Approximate values from a learned model for known or invented materials:

Task: estimate the ML-r2SCAN result for Ge4SiO4Te2S4 in I-4 (temperature: 300).
Answer: isotropic average of the lattice thermal conductivity tensor at 300 K without isotopic disorder (phonon Boltzmann equation, r2SCAN meta-GGA) 1.57 W/m·K

Task: estimate the ML-r2SCAN+rVV10 result for CaPdSeS in No. 11 (at 300 K).
Answer: lattice thermal conductivity κ_pure of isotopically pure material 2.95 W/m·K

Task: estimate the ML-r2SCAN result for La6SeO12 in R-3 (at 300 K).
Answer: lattice thermal conductivity κ_pure of isotopically pure material 3.9 W/m·K

Task: estimate the ML-r2SCAN+rVV10 result for BaInAsSe in No. 160.
Answer: isotropic average of the lattice thermal conductivity tensor at 300 K without isotopic disorder (phonon Boltzmann equation, r2SCAN meta-GGA) 3.00 W/m·K

Q: What does ML-r2SCAN give for double perovskite Sr2HoSbO6 (at 300 K)?
A: The lattice thermal conductivity κ_pure of isotopically pure material is 3.6 W/m·K.

Q: What does ML-r2SCAN give for Be2SnSiAs4 in No. 82 (at 300 K)?
A: The lattice thermal conductivity κ_pure of isotopically pure material is 38 W/m·K.

Task: estimate the ML-r2SCAN+rVV10 result for ZnYPSe in P-1.
Answer: isotropic average of the lattice thermal conductivity tensor at 300 K without isotopic disorder (phonon Boltzmann equation, r2SCAN meta-GGA) 3.3 W/m·K

Q: What does ML-r2SCAN give for TmCu3I6 in P-31m (at 300 K)?
A: The lattice thermal conductivity κ_pure of isotopically pure material is 0.53 W/m·K.

Task: estimate the ML-r2SCAN result for Sr2MgNbBiO7 in No. 9 (at 300 K).
Answer: lattice thermal conductivity κ_pure of isotopically pure material 1.64 W/m·K

Task: estimate the ML-r2SCAN result for B2Be2ZrO7 in P-421m (at 300 K).
Answer: lattice thermal conductivity κ_pure of isotopically pure material 19.1 W/m·K

Q: What does ML-r2SCAN give for SrCu2Se2 in No. 62 (at 300 K)?
A: The lattice thermal conductivity κ_pure of isotopically pure material is 0.85 W/m·K.

Task: estimate the ML-r2SCAN+rVV10 result for CsKGa2O4 in Pbca (temperature: 300).
Answer: isotropic average of the lattice thermal conductivity tensor at 300 K without isotopic disorder (phonon Boltzmann equation, r2SCAN meta-GGA) 1.13 W/m·K

Task: estimate the ML-r2SCAN result for NaLuSe2 in No. 166 (at 300 K).
Answer: lattice thermal conductivity κ_pure of isotopically pure material 3.8 W/m·K

Task: estimate the ML-r2SCAN+U result for CoPdPt2O6 in Cmmm (at 300 K).
Answer: lattice thermal conductivity κ_pure of isotopically pure material 29.3 W/m·K

Q: What does ML-r2SCAN give for BiVO4 in No. 15?
A: The isotropic average of the lattice thermal conductivity tensor at 300 K without isotopic disorder (phonon Boltzmann equation, r2SCAN meta-GGA) is 1.77 W/m·K.

Task: estimate the ML-r2SCAN+rVV10 result for Br4O9 in R-3.
Answer: isotropic average of the lattice thermal conductivity tensor at 300 K without isotopic disorder (phonon Boltzmann equation, r2SCAN meta-GGA) 0.99 W/m·K

Q: What does ML-r2SCAN give for La2CuIrO6 in No. 164 (temperature: 300)?
A: The isotropic average of the lattice thermal conductivity tensor at 300 K without isotopic disorder (phonon Boltzmann equation, r2SCAN meta-GGA) is 3.3 W/m·K.

Q: What does ML-r2SCAN give for Sr6Sn2NF in No. 225?
A: The isotropic average of the lattice thermal conductivity tensor at 300 K without isotopic disorder (phonon Boltzmann equation, r2SCAN meta-GGA) is 2.06 W/m·K.

Task: estimate the ML-r2SCAN+U result for RaCaCo(AsO4)2 in No. 2 (at 300 K).
Answer: lattice thermal conductivity κ_pure of isotopically pure material 1.54 W/m·K

Task: estimate the ML-r2SCAN result for SrRuO5 in No. 129 (at 300 K).
Answer: lattice thermal conductivity κ_pure of isotopically pure material 1.61 W/m·K

Task: estimate the ML-r2SCAN+rVV10 result for PuSn2F8 in No. 12 (at 300 K).
Answer: lattice thermal conductivity κ_pure of isotopically pure material 1.30 W/m·K

Q: What does ML-r2SCAN give for Ca2NbVO6 in No. 14 (at 300 K)?
A: The lattice thermal conductivity κ_pure of isotopically pure material is 6.3 W/m·K.

Q: What does ML-r2SCAN+rVV10 give for Si2S in No. 87 (at 300 K)?
A: The lattice thermal conductivity κ_pure of isotopically pure material is 14.8 W/m·K.

Task: estimate the ML-r2SCAN+U result for CsCr(CO3)2 in No. 148 (at 300 K).
Answer: lattice thermal conductivity κ_pure of isotopically pure material 3.4 W/m·K